Surrogate-model predictions

Compound & Symmetry & Case & Theory & Remark & Result \\
\hline
3C-CSi & - & migration of the Mg interstitial, 2+ charge state & surrogate HSE & - & migration barrier 2.54 eV \\
hexagonal La$_2$O$_3$ & - & Ni–N complex (Ni$_{i}$–N$_{O}$) & ML-estimated HSE & shallow levels aren't counted & (3+/2+) defect level above the top of the valence band 1.68 eV \\
diamond-cubic Si & - & migration of the Pt interstitial, 2+ charge state & ML-predicted r²SCAN & - & migration barrier 0.78 eV \\
theta-Al$_2$O$_3$ & - & Zr–Sr complex (Zr$_{Al}$–Sr$_{Al}$) & surrogate HSE & - & binding energy E$_b$ for Sr$_{Al}^{0}$ + Zr$_{Al}^{+}$ → (Sr$_{Al}$–Zr$_{Al}$)$^{+}$ (energy cost of separating the pair) 0.32 eV \\
In2O3 & Ia-3 & Al migration by the interstitial mechanism, bixbyite, charge +1 & ML-estimated r²SCAN & - & migration barrier 1.32 eV \\
zinc-blende GaP & - & P-vacancy-assisted migration of P-site Si, neutral charge state & ML-estimated r²SCAN & - & migration barrier 2.73 eV \\
low quartz (O$_2$Si) & - & Na–K complex (Na$_{i}$–K$_{i}$) & ML-estimated HSE & - & binding energy E$_b$ for K$_{i}^{+}$ + Na$_{i}^{+}$ → (K$_{i}$–Na$_{i}$)$^{2+}$ (energy cost of separating the pair) -0.96 eV \\
baddeleyite (O$_2$Zr) & - & W–Ba complex (W$_{Zr}$–Ba$_{Zr}$) & ML-predicted HSE & shallow levels aren't counted & (3+/2+) defect level above the top of the valence band 0.27 eV \\
rutile O$_2$Sn & - & Co–Te complex (Co$_{i}$–Te$_{O}$) & estimated HSE & shallow levels aren't counted & (4+/3+) defect level below the bottom of the conduction band 2.38 eV \\
monoclinic HfO$_2$ & - & vacancy–Li complex (V$_{Hf}$–Li$_{Hf}$) & surrogate HSE & - & binding energy E$_b$ for neutral pair from neutral constituents (energy cost of separating the pair) 1.35 eV \\
GaInO$_4$Zn & P2/m & Ti–La complex (Ti$_{Ga}$–La$_{Zn}$), ordered mixed crystal & estimated HSE & - & binding energy E$_b$ for neutral pair from neutral constituents (energy cost of separating the pair) -0.15 eV \\
ordered Hf$_{0.5}$Zr$_{0.5}$O$_2$ & Pc & Mn–C complex (Mn$_{i}$–C$_{i}$), ordered mixed crystal & ML-estimated HSE & - & binding energy E$_b$ for C$_{i}^{4+}$ + Mn$_{i}^{2+}$ → (C$_{i}$–Mn$_{i}$)$^{6+}$ (energy cost of separating the pair) -0.88 eV \\
zinc-blende GaAs & F-43m & As on Ga's site next to Y on Ga's site & surrogate HSE & - & binding energy E$_b$ for E$_F$ = E$_v$ + E$_g$/2 (energy cost of separating the pair) 0.1 eV \\
rutile O$_2$Ti & - & migration of the Ta interstitial, 5+ charge state & surrogate r²SCAN & - & migration barrier 1.34 eV \\
C & Fd$\bar{3}$m & Co–O complex (Co$_{i}$–O$_{C}$) & ML-estimated HSE & shallow levels aren't counted & (0/-) defect level above the top of the valence band 3.16 eV \\
fluorite CaF$_2$ & - & Li–Ge complex (Li$_{Ca}$–Ge$_{Ca}$) & estimated HSE & - & binding energy E$_b$ for Ge$_{Ca}^{2+}$ + Li$_{Ca}^{0}$ → (Ge$_{Ca}$–Li$_{Ca}$)$^{2+}$ (energy cost of separating the pair) 0.55 eV \\
h-BN & P63/mmc & La on B's site next to Se on N's site & ML-estimated HSE & - & binding energy E$_b$ for La$_{B}^{-}$ + Se$_{N}^{0}$ → (La$_{B}$–Se$_{N}$)$^{-}$ (energy cost of separating the pair) 2.3 eV \\
MgO & Fm$\bar{3}$m & Ti–Mg complex (Ti$_{Mg}$–Mg$_{O}$) & ML-HSE & shallow levels aren't counted & (2+/+) defect level above the top of the valence band 3.31 eV \\
α-quartz GeO$_2$ & - & Hf–As complex (Hf$_{Ge}$–As$_{O}$) & ML-predicted HSE & - & binding energy E$_b$ for neutral pair from neutral constituents (energy cost of separating the pair) 0.13 eV \\
wurtzite AlN & P6$_3$mc & N–Ag complex (N$_{i}$–Ag$_{Al}$) & estimated HSE & - & binding energy E$_b$ for Ag$_{Al}^{-}$ + N$_{i}^{+}$ → (Ag$_{Al}$–N$_{i}$)$^{0}$ (energy cost of separating the pair) 1.78 eV \\
wurtzite GaN & - & Li–La complex (Li$_{Ga}$–La$_{Ga}$) & estimated HSE & - & binding energy E$_b$ for neutral pair from neutral constituents (energy cost of separating the pair) 0.93 eV \\
wurtzite ZnO & P63mc & Al on Zn's site next to Ti on Zn's site & ML-estimated HSE & - & binding energy E$_b$ for Al$_{Zn}^{+}$ + Ti$_{Zn}^{2+}$ → (Al$_{Zn}$–Ti$_{Zn}$)$^{3+}$ (energy cost of separating the pair) -0.92 eV \\
bcc Ta & - & Ta-vacancy-assisted migration of Ta-site Sr & ML-predicted r²SCAN & - & migration barrier 1.3 eV \\
cubic AsB & F$\bar{4}$3m & In–As complex (In$_{B}$–As$_{B}$) & estimated HSE & - & binding energy E$_b$ for As$_{B}^{2+}$ + In$_{B}^{0}$ → (As$_{B}$–In$_{B}$)$^{2+}$ (energy cost of separating the pair) -0.05 eV \\